Surrogate-model predictions

beta-silicon nitride in P63/m, Cr interstitial neighboring a substitutional C impurity at the Si site (Cr_i–C_Si); ML-hybrid DFT (HSE06) (remark: shallow levels aren't counted); donor level (+/0) above Ev 2.65 eV
c-BN, P on N's site next to Zn on B's site; ML-estimated hybrid DFT (HSE06) (remark: shallow levels aren't counted); acceptor level (0/-) above Ev 2.21 eV
alpha-calcium fluoride, interstitial F neighboring a substitutional In impurity at the Ca site (F_i–In_Ca); ML-hybrid DFT (HSE06) (remark: shallow levels aren't counted); transition level (0/2-) above Ev 8.15 eV
cubic Y2O3 in Ia-3, Na on Y's site next to Si on Y's site; estimated hybrid DFT (HSE06) (remark: shallow levels aren't counted); acceptor level (0/-) above Ev 1.26 eV
sphalerite (zinc sulphide), substitutional As impurity at the S site neighboring a substitutional Ag impurity at the Zn site (As_S–Ag_Zn); estimated hybrid DFT (HSE06) (remark: shallow levels aren't counted); acceptor level (0/-) above Ev 1.06 eV
rutile GeO2 in P42/mnm, vacancy of O next to interstitial Ge; ML-estimated hybrid DFT (HSE06) (remark: shallow levels aren't counted); transition level (6+/4+) above Ev 0.51 eV
cubic indium(III) oxide, Na interstitial neighboring a Mn interstitial (Na_i–Mn_i); ML-predicted hybrid DFT (HSE06) (remark: shallow levels aren't counted); double donor level (2+/+) above Ev 2.21 eV
baddeleyite-type hafnia, substitutional Y impurity at the Hf site neighboring a substitutional Se impurity at the O site (Y_Hf–Se_O); ML-hybrid DFT (HSE06) (remark: shallow levels aren't counted); transition level (3+/+) above Ev 1.41 eV
rhombohedral LAO, vacancy on the La sublattice neighboring a substitutional Sn impurity at the Al site (V_La–Sn_Al); ML-predicted hybrid DFT (HSE06) (remark: shallow levels aren't counted); double acceptor level (-/2-) above Ev 0.64 eV
m-zirconium dioxide, substitutional Zn impurity at the Zr site neighboring a substitutional La impurity at the Zr site (Zn_Zr–La_Zr); ML-predicted hybrid DFT (HSE06) (remark: shallow levels aren't counted); donor level (+/0) above Ev 0.36 eV
wurtzite gallium nitride, substitutional Ti impurity at the Ga site neighboring a substitutional Cd impurity at the Ga site (Ti_Ga–Cd_Ga); estimated hybrid DFT (HSE06) (remark: shallow levels aren't counted); donor level (+/0) above Ev 0.06 eV
beta-Ga2O3 in C2/m, Na on Ga's site next to interstitial Li; ML-estimated hybrid DFT (HSE06) (remark: shallow levels aren't counted); donor level (+/0) above Ev 0.83 eV
InGaZnO4 in P2/m, Be on Zn's site next to interstitial O, an ordered alloy; ML-hybrid DFT (HSE06) (remark: shallow levels aren't counted); donor level (+/0) above Ev 0.96 eV
low quartz (silica), substitutional Li impurity at the Si site neighboring a substitutional Be impurity at the Si site (Li_Si–Be_Si); surrogate hybrid DFT (HSE06) (remark: shallow levels aren't counted); transition level (3-/4-) above Ev 4.84 eV
sinoite (disilicon dinitride oxide), Cl interstitial neighboring a substitutional Sn impurity at the Si site (Cl_i–Sn_Si); ML-estimated hybrid DFT (HSE06) (remark: shallow levels aren't counted); donor level (+/0) above Ev 2.07 eV
rutile (titanium dioxide), substitutional Zr impurity at the Ti site neighboring a substitutional Y impurity at the Ti site (Zr_Ti–Y_Ti); ML-hybrid DFT (HSE06) (remark: shallow levels aren't counted); acceptor level (0/-) above Ev 0.39 eV
theta-aluminum oxide, substitutional N impurity at the O site neighboring a substitutional C impurity at the O site (N_O–C_O); ML-hybrid DFT (HSE06) (remark: shallow levels aren't counted); triple donor level (3+/2+) above Ev 2.22 eV
4H-silicon carbide, substitutional vanadium impurity at the Si site neighboring a substitutional S impurity at the Si site; ML-estimated hybrid DFT (HSE06) (remark: shallow levels aren't counted); acceptor level (0/-) above Ev 2.69 eV
wurtzite aluminum nitride in P63mc, substitutional Ge impurity at the Al site neighboring a substitutional Cd impurity at the Al site (Ge_Al–Cd_Al); ML-predicted hybrid DFT (HSE06) (remark: shallow levels aren't counted); transition level (0/2-) above Ev 5.16 eV
alpha-tin monoxide, vacancy on the Sn sublattice neighboring a substitutional P impurity at the O site (V_Sn–P_O); surrogate hybrid DFT (HSE06) (remark: shallow levels aren't counted); acceptor level (0/-) above Ev 0.38 eV
zinc-blende gallium phosphide in F-43m, Be interstitial neighboring a substitutional Ca impurity at the Ga site (Be_i–Ca_Ga); estimated hybrid DFT (HSE06) (remark: shallow levels aren't counted); transition level (+/-) above Ev 1.76 eV
zinc-blende gallium arsenide, substitutional Zn impurity at the Ga site neighboring a substitutional Sr impurity at the Ga site (Zn_Ga–Sr_Ga); ML-hybrid DFT (HSE06) (remark: shallow levels aren't counted); double acceptor level (-/2-) above Ev 0.49 eV
c-silicon, Co interstitial neighboring a C interstitial (Co_i–C_i); ML-estimated hybrid DFT (HSE06) (remark: shallow levels aren't counted); donor level (+/0) above Ev 0.53 eV
zinc-blende Si0.5Ge0.5, substitutional Sb impurity at the Si site neighboring a substitutional Au impurity at the Ge site (Sb_Si–Au_Ge), ordered arrangement of the alloy atoms; ML-estimated hybrid DFT (HSE06) (remark: shallow levels aren't counted); donor level (+/0) above Ev 0.03 eV
diamond-cubic Ge in Fd-3m, P on Ge's site next to interstitial Cu; ML-estimated hybrid DFT (HSE06) (remark: shallow levels aren't counted); transition level (2+/0) above Ev 0.53 eV
2H-tungsten diselenide, K interstitial neighboring a substitutional Cl impurity at the Se site (K_i–Cl_Se); ML-estimated hybrid DFT (HSE06) (remark: shallow levels aren't counted); donor level (+/0) above Ev 1.34 eV
bixbyite scandia, Cl interstitial neighboring a C interstitial (Cl_i–C_i); ML-estimated hybrid DFT (HSE06) (remark: shallow levels aren't counted); triple donor level (3+/2+) above Ev 2.55 eV
copper(I) oxide in Pn-3m, substitutional Y impurity at the Cu site neighboring a substitutional C impurity at the O site (Y_Cu–C_O); surrogate hybrid DFT (HSE06) (remark: shallow levels aren't counted); donor level (+/0) above Ev 0.86 eV